Ba3Sr9Zn4Si8O32 in P-1, triclinic by ML-DFT-r2SCAN => hole effective mass m_p* 6.8 m₀
MgSe2O5 in C2/m, monoclinic by ML-DFT-r2SCAN => hole effective mass m_p* 2.11 m₀
ScZn4InGa2As4S4 in Fmm2, orthorhombic by ML-HSE06 with spin-orbit coupling where it matters, averaged at 300 K, over all directions => ⟨m_h*⟩ (HSE06) 0.39 m₀
Ba2CaPuO6 in P2_1/c, monoclinic by ML-DFT-r2SCAN => hole effective mass m_p* 10.5 m₀
C2H6AlCl3Se in Pbcm, orthorhombic by ML-r²SCAN+rVV10 => hole effective mass m_p* 3.8 m₀
CdSbO2F in P2_1/m, monoclinic by ML-r²SCAN+rVV10 => hole effective mass m_p* 1.46 m₀
Rb3Dy3HfTe7S4 in C2/m by ML-r²SCAN+rVV10 => hole effective mass m_p* 0.61 m₀
NaCa2ScO4 in I4/mmm, tetragonal by ML-DFT-r2SCAN => hole effective mass m_p* 1.52 m₀
FSO4·H2O in C2/c by ML-DFT-r2SCAN => hole effective mass m_p* 12.6 m₀
Sr2ScNbO6 in Pn-3, cubic by ML-DFT-r2SCAN => hole effective mass m_p* 2.47 m₀
LiCuP3O9 in P-1 by ML-DFT-r2SCAN => hole effective mass m_p* 15.8 m₀
La6Mg2InGaS14 in P-1, triclinic by an ML model of a calculation of effective masses (r²SCAN on HSE06's structure, without spin-orbit coupling) => avg. m_h* 1.49 m₀
CsLaS2 in R-3m by ML-r²SCAN+rVV10 => hole effective mass m_p* 1.49 m₀
TbFePd2F12 in P2, monoclinic by ML-r²SCAN+U => hole effective mass m_p* 5.3 m₀
Na2Ti4O9 in C2/m, monoclinic by ML-DFT-r2SCAN => hole effective mass m_p* 9.5 m₀
Tl(IO3)(SeO4) in P2_1, monoclinic by ML-r²SCAN+rVV10 => hole effective mass m_p* 7.7 m₀